Surrogate-model predictions for known or invented materials (not first-principles results)

Calculations on Hg0.125Cd0.875S/ZnS0.3125Te0.6875 on Hg0.5Cd0.5S(001) with ML-HSE06+SOC (remark: this method failed a lab check) yield a conduction band offset (ZnS0.3125Te0.6875 relative to Hg0.125Cd0.875S) of 1.06 eV. Calculations on Ca6GaLaN6 [No. 63] (temperature: 300) with ML-r2SCAN+rVV10 yield an isotope-pure κph at T = 300 K, averaged over directions (BTE, r2SCAN) of 3.4 W/(m·K).